# ML estimates for known or invented materials (not first-principles results)

compound & symmetry & case & method & remark & result \\
\hline
ordered Sc₂Sn₀.₈Ge₁.₂O₇ & C2/m, monoclinic & Ti at the Sc position (TiSc) & ML-DFT-HSE06 & further charges may be stable & transition level above valence band (0/-1) 4.97 eV \\
Ga₂MgNbO₈Sc & P2/c, monoclinic & - & ML-r²SCANh & - & static dielectric constant 17.0 \\
indium tungsten oxide In₄WO₅ & P2/c, monoclinic & (010) face & ML-DFT-r2SCAN & - & work function 3.93 eV \\
a-Mg₀.₉Ti₀.₁O₁.₁/3C-SiC stack & - & - & ML-r²SCAN with hybrid band edges & a learned potential made the glass; this method failed a lab check & electron barrier 2.72 eV \\
ordered Rb₂Zn₀.₄Hg₀.₆Te₁.₂S₀.₈ & P3, trigonal & - & ML-r²SCAN+rVV10 & - & formation energy -1.02 eV per atom \\
amorphous Zn84Zr16 oxide & - & - & ML-r²SCAN+rVV10 & a learned potential made the glass & Young's modulus 96 GPa \\
ordered Ba₀.₅Ca₀.₅PdAl₂ & Amm2, orthorhombic & - & ML-DFT-r2SCAN & - & shear modulus 31.9 GPa \\
face-centered cubic Al & - & dilute limit of As doping & ML-DFT-r2SCAN & - & heat of solution from its element 0.78 eV \\
barium copper manganese selenide BaCuMnSe₃ & Cmcm, orthorhombic & - & ML-r²SCAN+rVV10 & - & estimated band gap 0.00 eV \\
ordered Ga₀.₂₅Al₀.₇₅Pt₃ & P4/mmm, tetragonal & - & ML-DFT-r2SCAN & - & plasma frequency 4.01 eV \\
amorphous Hf57Sc23Si20 oxynitride with 50% N & - & - & ML-DFT-r2SCAN & a learned potential made the glass & static dielectric constant 20.5 \\
MnAu8 & I4/mmm & (110) surface & ML-DFT-r2SCAN & - & adsorption energy of O by r2SCAN 1.95 eV \\
Mg2TiON2 & P-3m1 & - & ML-DFT-r2SCAN & - & electron effective mass 0.71 electron masses \\
La₄O₁₀SbTa (011̄2) surface & R3, rhombohedral & - & ML-r²SCAN+rVV10 & - & surface energy 0.96 J/m² \\
Y-Mo-Au compound YMoAu₂ & Pmmn, orthorhombic & - & ML-DFT-r2SCAN & - & formation energy -0.40 eV per atom \\
lithium molybdenum selenide Li₂MoSe₄ & P4̄2m, tetragonal & at 300 K & ML-r²SCAN+rVV10 & - & isotopically pure lattice thermal conductivity 1.88 W/(m K) \\
Lu2SiSnTeO6 & R3m & Si and Sn on each other's sites, charge: 0 & ML-DFT-r2SCAN & - & energy to exchange two nearby atoms 2.09 eV \\
cubic double perovskite MgO₆Sr₂W & - & Mg antisite on the W site (MgW) & ML-DFT-HSE06 & further charges may be stable & transition level above valence band (0/-1) 1.20 eV \\
Mg2SnSiP4 & I-4 & - & ML-r²SCAN and r²SCAN+rVV10 & - & static dielectric constant 10.3 \\
Ag(111) on a NaF(110) substrate & - & - & ML-r²SCAN+rVV10 with HSE06 band edges & - & electron barrier 3.86 eV \\
HfSiS contact to ML arsenene & - & - & ML-r²SCAN+rVV10 & - & unrelaxed work of separation 0.27 J/m² \\
LaAl0.75Lu0.25O3/La0.5Y0.5LuO3 on LSAT(001) & - & - & an ML model of a dielectric-dependent hybrid + spin-orbit coupling & this method failed a lab check & hole barrier from the first layer into the second -0.31 eV \\
SrHfₓTi₁₋ₓO₃ (x = 0.25)/CaₓPb₁₋ₓSnO₃ (x = 0.5) interface, (001) orientation, at the in-plane lattice constant of AgNbO₃ & - & - & an ML model of a dielectric-dependent hybrid + spin-orbit coupling & this method failed a lab check & hole barrier from the first layer into the second -0.83 eV \\
iron selenide Fe₃Se₄ & Fd3̄m, cubic & (100) face & ML-RPBE & - & adsorption energy of H by RPBE 0.25 eV \\
Cd2SnSiAs4 & I-4 & Al on Sn's site & ML-DD-RSH-CAM & further charges may be stable & transition level above valence band (+1/0) 0.01 eV \\
bilayer MgC4H2O4(H2O)2 & - & - & ML-r²SCAN+rVV10 & this method failed a lab check & work of separation 0.573 J/m² \\
crystalline PtTa on amorphous HfO2 with 2 O/nm² between them & - & - & ML-DFT-r2SCAN & a learned potential made the glass & unrelaxed work of separation 3.65 J/m² \\
amorphous Al2Sr2O5 on Ge & - & - & ML-r²SCAN with hybrid band edges & a learned potential made the glass; this method failed a lab check & electron barrier 2.59 eV \\
NaBaHgSb & P4/nmm & (101) surface, from the bulk band edges & ML-r²SCAN+rVV10 & - & ionization energy 3.14 eV \\
ordered Mg₀.₂₅Hg₀.₇₅S & P4̄3m, cubic & Cl at the S position (ClS), in the growth that favours it most & ML-r²SCAN+rVV10 with HSE06 band edges & further charges may be stable & formation energy with Fermi level in mid gap -0.02 eV \\
yttrium manganese niobium oxide Y₇Mn₇NbO₂₄ & R3, rhombohedral & - & ML-DFT-HSE06 & - & formation energy -2.81 eV per atom \\
amorphous Si90Mg10 oxynitride with 36% N & - & - & an ML model of a learned potential & - & density 2.62 g/cm³ \\